Estimated by a model fitted to DFT

Within ML-estimated r²SCAN+rVV10, Rh(001) bonded to anti-anatase-type Mo2N(001) (remark: this method has passed no lab check, and failed one on pairs that react) is found to have a work of interfacial separation per unit area of 4.34 J m-2.
BaO(100) with a NaBiO3(0001) overlayer was studied in ML-estimated r²SCAN+rVV10, where its interface separation energy equals 0.67 J m-2.
Within ML-estimated r²SCAN+rVV10, Er2O2Se(01-11) with a tetragonal MoO2(101) overlayer (remark: this method failed a lab check: work of separation) is found to have an interface separation energy of 1.35 J m-2.
Cu3AsS4(010) with an AlSb(110) overlayer was studied in ML-estimated r²SCAN+rVV10, where its interface separation energy equals 0.9 J m-2.
CuAu3(111) with a Ta2GaC(0001) overlayer was studied in ML-estimated r²SCAN+rVV10, where its interface separation energy equals 4.08 J m-2.
Within ML-estimated r²SCAN+rVV10, Ba2PCl(0001) with a Cu3Sn(100) overlayer (remark: this method failed a lab check: work of separation) is found to have an interface separation energy of 0.46 J m-2.
R-3m NaErS2(10-14) on I-42d CaGeN2(001) was studied in ML-estimated r²SCAN+rVV10, where its interface separation energy equals 1.19 J m-2.
Within ML-estimated r²SCAN+rVV10, PdSi(101) with a Pt2Si(100) overlayer is found to have an interface separation energy of 2.59 J m-2.
NdS(100) with a MgAg(110) overlayer was studied in ML-estimated r²SCAN+rVV10, where its interface separation energy equals 1 J m-2.
InSe(0001) (P-6m2) with a SrMg2Sb2(0001) overlayer was studied in ML-estimated r²SCAN+rVV10, where its interface separation energy equals 0.33 J m-2.
ScGe(010) with a TaSe3(001) overlayer was studied in ML-estimated r²SCAN+rVV10, where its interface separation energy equals 1.39 J m-2.
Cu(111) bonded to MnP-type PtSi(111) was studied in ML-estimated r²SCAN+rVV10 (remark: this method has passed no lab check, and failed one on pairs that react), where its work of interfacial separation per unit area equals 2.74 J m-2.
Within ML-estimated r²SCAN+rVV10, Pm-3n Mo3Ge(100) on P213 RuSi(110) (remark: this method failed a lab check: work of separation) is found to have an interface separation energy of 4.26 J m-2.
Within ML-estimated r²SCAN+rVV10, P21/c Pd7Se2(001) on Pm-3m ThTe(100) is found to have an interface separation energy of 4.97 J m-2.
Sc(0001) on ZrO2(001) (tetragonal zirconia structure) was studied in ML-estimated r²SCAN+rVV10 (remark: this method failed a lab check: a work of adhesion's change between two substrates), where its work of interfacial separation per unit area equals 2.62 J m-2.
Within ML-estimated r²SCAN+rVV10, Nd2O2S(0001) with a LaSn3(110) overlayer (remark: this method failed a lab check: work of separation) is found to have an interface separation energy of 0.78 J m-2.
Within ML-estimated r²SCAN+rVV10, Pm-3m CsCl(110) on Fm-3m K2Te(110) is found to have an interface separation energy of 0.45 J m-2.
Si2N2O(010) with a Mg2SiO4(100) overlayer was studied in ML-estimated r²SCAN+rVV10, where its interface separation energy equals 2.54 J m-2.
V3Sb(100) with a ScB2(10-11) overlayer was studied in ML-estimated r²SCAN+rVV10, where its interface separation energy equals 3.41 J m-2.
Within ML-estimated r²SCAN+rVV10, TiN(100) with an InTe(111) overlayer is found to have an interface separation energy of 0.77 J m-2.
As2SO6(001) with a Hf2S(10-10) overlayer was studied in ML-estimated r²SCAN+rVV10 (remark: this method failed a lab check: work of separation), where its interface separation energy equals 1.1 J m-2.
Within ML-estimated r²SCAN+rVV10, P63/mmc C(0001) on Pm-3m TmAu(100) is found to have an interface separation energy of 1.43 J m-2.
Fm-3m GeTe(100) on Pnnm CaCl2(100) was studied in ML-estimated r²SCAN+rVV10, where its interface separation energy equals 0.26 J m-2.
LaCuO3(01-12) with a tetragonal YSi2(001) overlayer was studied in ML-estimated r²SCAN+rVV10, where its interface separation energy equals 6.23 J m-2.